Estimates, from a fitted model

For each compound: ML-estimated bandgap [eV]; ML-estimated hardness [GPa]; ML-estimated melting point [kelvin]
V4CrSe8 = 0.23, 4.15, 1411
Tl2Ge0.2Sn0.8Te3 = 0.39, 0.77, 768
Li2P1.6As0.4FeO7 = 3.5, 4.71, 1159
SrIrP2S8 = 2.1, 2.65, 1103
Cs2Ga1.94Ti0.06S5 = 2.8, 1.72, 1035
Hg3PSe4I = 2.2, 0.95, 757
Bi3Ag3Cs4Te3Se5 = 0.9, 0.87, 963
Al5BaCsO9 = 6.0, 7.8, 2041
CuSm(PS3)2 = 2.3, 2.66, 1144
Cr3HoN4O12 = 2.5, 4.54, 998
As0.9P0.1SI = 2.1, 0.64, 519
LuK3As2O8 = 5.3, 2.77, 1526
Li2CaV2.8Nb1.2O12 = 2.8, 4.93, 1255
Al7Li4Rb3O14 = 6.8, 6.4, 1759
CsMgH2C3O7 = 4.8, 2.88, 791
Sn2AlKS6 = 2.7, 2.14, 1036
CdBr1.6Cl0.4 = 4.8, 0.400, 824
Ge0.06In0.9Te2Tl0.94 = 0.76, 0.95, 963
Sc3KSb2Se10 = 1.2, 1.73, 1193
Ba0.06Sr1.94Ca2Bi2O = 0.9, 2.52, 1656
Rb2Hg3I8 = 2.5, 0.409, 544
Co0.03Zn0.97GeN2 = 3.0, 14.7, 1800
Ag6Hf3PS17 = 1.9, 1.98, 1103
LiHgP = 0.63, 2.43, 912
CsPbI0.3Br2.7 = 2.3, 0.444, 813
Eu5Si2As6 = 0.8, 4.08, 1534
KNb3Te1.92Se0.08O12 = 3.5, 4.91, 1289
BN0.9828O0.0172 = 6.1, 53, 2010
GeCdS3 = 2.8, 2.29, 1045
AgFeP3O9 = 3.0, 5.7, 1045
YH5S2O8 = 7.0, 2.26, 616
EuGa3.6Al0.4As4S = 1.3, 4.72, 1415